## ScMnCuS4 in Imma
ML-DFT (r2SCAN) results
Debye temperature from the mean phonon frequency: 413 K

## Ra2CuSi2O7 in C2/c
ML-DFT (r2SCAN) results
density ρ: 5.9 g/cm3

## Mg5Au2Mn in I4/mmm
ML-DFT (r2SCAN) results
interconnect figure of merit ρλ: 15 ×10⁻¹⁶ Ω m²

## Ca2AuY2 in P4/mbm
ML-DFT (r2SCAN) results
resistivity × MFP along the best axis: 22 ×10⁻¹⁶ Ω m²